## Ag₂Mg₂Sc (Cmmm, No. 65)
ML-r2SCAN meta-GGA results
predicted band gap: 0.00 eV

## K₆Si₂H₅Se₄F (P2₁, No. 4)
ML-HSE06 hybrid DFT results
E_form: -0.96 eV/atom

## Al₀.₃₁₂₅Ga₀.₆₈₇₅As₀.₂₅Sb₀.₇₅/In₀.₆₈₇₅Al₀.₃₁₂₅As₀.₇₅P₀.₂₅, (001) orientation, at the in-plane lattice constant of In₀.₆₂₅Ga₀.₃₇₅As₀.₅₆₂₅Sb₀.₄₃₇₅
ML-HSE06+SOC results
remark: this method failed a lab check
band offset VBM(Al₀.₃₁₂₅Ga₀.₆₈₇₅As₀.₂₅Sb₀.₇₅) − VBM(In₀.₆₈₇₅Al₀.₃₁₂₅As₀.₇₅P₀.₂₅): 0.50 eV

## PbIn₂Hg₂Au₂Ni₂Pd₉(001) surface (Amm2, No. 38)
ML-RPBE results
H adsorption energy (RPBE): -0.02 eV

## amorphous SiO₂/HfO₂ interface modified by an oxide layer of 75 at.% Bi and 25 at.% Nd on a cation basis
ML-r2SCAN meta-GGA results
remark: a learned potential made the glass; this method failed a lab check; the HfO2 is largely crystalline
threshold voltage shift: -0.687 V

## CuIrFeMgZr₂ (C2/c, No. 15)
ML-r2SCAN meta-GGA results
E_form: -0.34 eV/atom

## P63/mmc C(0001) on Fm-3m LiF(100)
ML-r²SCAN+rVV10 with HSE06 band edges results
remark: this method failed a lab check
Φ_Bn: 5.58 eV

## La12Mg10Pd13Pt3 (Pmm2)
ML-r2SCAN meta-GGA results
predicted band gap: 0.00 eV

## In₀.₄₃₇₅Al₀.₁₈₇₅Ga₀.₃₇₅P/In₀.₈₁₂₅Ga₀.₁₈₇₅As₀.₃₇₅P₀.₆₂₅, (110) orientation, at the in-plane lattice constant of In₀.₃₇₅Al₀.₆₂₅As
ML-HSE06+SOC results
remark: this method failed a lab check
band offset CBM(In₀.₈₁₂₅Ga₀.₁₈₇₅As₀.₃₇₅P₀.₆₂₅) − CBM(In₀.₄₃₇₅Al₀.₁₈₇₅Ga₀.₃₇₅P): -0.36 eV

## Y₃TmO₆ (P1̄, No. 2)
ML-HSE06, on the structure from r²SCAN results
ε_∞: 3.58

## 29La₂O₃–41.3TiO₂–29.7SiO₂ glass (mol%)
ML-r²SCAN+rVV10 results
remark: a learned potential made the glass
dens.: 4.85 g cm⁻³

## crystalline Nb₃ZrC₄/a-Al₂O₃ gate stack
ML-r2SCAN meta-GGA results
remark: a learned potential made the glass
W_sep (unrelaxed): 1.26 J m-2

## Ba₂MgB₂O₆ (R3̄m, No. 166), O vacancy (VO)
ML-DD-RSH-CAM results
remark: further charges may be stable
E(+/0) - E_VBM: 4.63 eV

## 56.2Al₂O₃–21.9SiO₂–21.9ZrO₂ glass (mol%)
ML-r²SCAN+rVV10 results
remark: a learned potential made the glass
formation energy per atom (E_form): -3.24 eV/atom

## PbSe6 (Pbca)
ML-HSE06 hybrid DFT results
predicted band gap: 1.35 eV

## PuSr₂KO₆ (P2₁/c, No. 14), neutral Pu vacancy (VPu), μ_Pu at the Pu-rich limit
ML-r²SCAN+U results
E_f: 14.29 eV

## MgGeP₂(110) grown on ZnSe(110)
ML-r²SCAN+rVV10 with HSE06 band edges results
band offset VBM(MgGeP₂) − VBM(ZnSe): 0.25 eV

## bilayer AlTiTe
ML-r²SCAN+rVV10 results
remark: this method failed a lab check
reversible work of separation per unit interface area: 0.388 J m-2

## Hf2Sc3Si4P3O24 (P21), temperature: 300
ML-r2SCAN meta-GGA results
Tr(κ_L)/3 of the isotopically pure material at 300 K (BTE, r2SCAN functional): 3.7 W/(m K)

## In3GaHSe6 (P321)
ML-r²SCAN+rVV10 results
predicted band gap: 0.54 eV

## 42.7La₂O₃–39.1Al₂O₃–18.2GeO₂ glass (mol%)
an ML model of a learned potential results
dens.: 4.76 g cm⁻³

## RbFr₃F₄ (P2₁, No. 4)
ML-r2SCAN meta-GGA results
ε_∞: 2.37

## BaLa2O4 (P21/c), Ba on La's site, in the growth that favours it most
ML-r²SCAN with HSE06 band edges results
remark: further charges may be stable
defect formation enthalpy with the Fermi energy at midgap: -0.25 eV

## CuPd(110) coating on MgO(110)
ML-r²SCAN+rVV10 results
remark: this method failed a lab check
interfacial cleavage energy: 1.93 J m-2